Estimated by a model fitted to DFT

| Crystal | Symmetry | System | Functional | Result |
|---|---|---|---|---|
| theta-Al2O3 | - | complex of F at an O site and a Li atom occupying an Al site | estimated HSE06 | binding energy for E_F pinned at the conduction band's bottom 0.98 eV |
| diamond cubic Si | Fd-3m | Mn_i interstitial beside Ti in place of one Si atom | surrogate HSE06 | binding energy (positive if they attract) (Ti_Si(0) + Mn_i(+2) → Ti_Si–Mn_i(+2)) 0.46 eV |
| In0.5Ga0.5As, with In and Ga in alternate (001) planes (the real alloy is mostly random) | - | complex of phosphorus substituting for indium and silicon replacing a gallium atom | ML-HSE06 | reaction energy gain for P_In(+2) + Si_Ga(+1) → P_In–Si_Ga(+3) -0.52 eV |
| c-In2O3 | - | Re at a site normally held by In next to Ta at a site normally held by In | ML-estimated HSE06 | complex binding energy for total charge +3 -0.55 eV |